Neural-network predictions for possibly hypothetical materials (not calculations).

Calculations on LiCoBr2F (Amm2) with ML-r2SCAN+U yield a shear modulus of 14 GPa.

Calculations on Te3SeI2 (I41/acd) with ML-HSE06 hybrid DFT yield a predicted band gap of 1.0 eV.

With ML-r2SCAN+rVV10 with HSE06 band edges, we obtain for the hexagonal GaN(101̄0)/TeO₂(110) heterojunction a valence offset (film less substrate) of 0.5 eV.

Calculations on amorphous SiO₂/HfO₂ with a mixed-oxide dipole layer (75% Na, 25% V) with ML-r2SCAN meta-GGA (remark: a learned potential made the glass; this method failed a lab check; the HfO2 is largely crystalline) yield a threshold shift of -1.34 V.

With ML-r2SCAN meta-GGA, we obtain for CoGa₃Ge₂Hf₆Rh₄ (Aea2) a bulk modulus of 168 GPa.

Calculations on NpPO4 (P21/c) with ML-r2SCAN+U yield a mean electron mass of 21 electron masses.

Calculations on Al migration by the vacancy mechanism in Al2SbP (P-4m2) (charge: 3, path: the easiest) with ML-r2SCAN+rVV10 on a learned potential's paths yield a migration barrier of 1.3 eV.

With ML-HSE06 with spin-orbit coupling, we obtain for Ag₂MgSe₄Si (I222) a predicted band gap of 1.3 eV.

Calculations on the Y₃Si₅/4H-SiC(0001̄) metal-semiconductor junction with ML-r2SCAN meta-GGA yield an interface energy of 1.6 J/m².

With ML-HSE06 with spin–orbit coupling, we obtain for InAs0.875Sb0.125/Al0.0625Ga0.9375Sb on GaSb(001) (remark: this method failed a lab check) a hole barrier from the first layer into the second of -0.4 eV.

Calculations on Y and S on each other's sites in CaY3S4 (Pmmm) (charge: 0) with ML-r2SCAN meta-GGA yield an energy to exchange two nearby atoms of 8.0 eV.

Calculations on BaRhSi(210) surface (Pnma) with ML-r2SCAN+rVV10 yield a work function of 2.7 eV.

Calculations on amorphous Ge18Si10Se72 with ML-r2SCAN+D3 (remark: a learned potential made the glass) yield a predicted gap without tail states of 1.8 eV.

Calculations on CaZrN2 (R-3m) with ML-r2SCAN meta-GGA yield a mean lattice thermal conductivity with one isotope of each element at 300 K by the Boltzmann equation in r2SCAN of 13 W/(m K).

Calculations on BaSrFe (C2/m) with ML-r2SCAN+rVV10 yield a shear modulus of 7 GPa.

With ML-r2SCAN meta-GGA, we obtain for Ba₃Ga₄NbO₁₉P₃ (I4mm) a shear modulus of 45 GPa.